Values estimated by a neural network for known or invented materials (not simulated directly):

Calculations on La2Mn2O7 [P21] with ML-r2SCAN (remark: without LO-TO splitting) yield a top optical phonon of 719 cm-1.
Calculations on Ba3ScInSb4 [Cc] with ML-r²SCAN+rVV10 (remark: without LO-TO splitting) yield a top optical phonon of 229 cm-1.
Calculations on Cs2PuO2F4 [C2/m] with ML-r²SCAN+rVV10 (remark: without LO-TO splitting) yield a top optical phonon of 1031 cm-1.
With ML-r2SCAN, we obtain for Sr24In3Pd7Pb [Pnma] (remark: without LO-TO splitting) a top optical phonon of 155 cm-1.
With ML-r2SCAN, we obtain for BaYO(BO3) [P-6] (remark: without LO-TO splitting) a top optical phonon of 1271 cm-1.
With ML-HSE06, we obtain for Na3Sr2NbN4 [C2/c] (remark: without LO-TO splitting) a top optical phonon of 808 cm-1.
With ML-r2SCAN, we obtain for Be5ZnFe2Pb2O11 [Pbcn] (remark: without LO-TO splitting) a top optical phonon of 995 cm-1.
With ML-r2SCAN, we obtain for Sr2TeO3F4 [Cc] (remark: without LO-TO splitting) a top optical phonon of 801 cm-1.